Predictions of a model fitted to DFT (not simulated directly)

Compound & Symmetry & Functional & Cohesion energy [eV per atom] \\
\hline
AgAuRu2S5 & R-3m & ML-r2SCAN+rVV10 & 4.29 \\
Co$_2$S & C2/m & ML-r²SCAN & 4.31 \\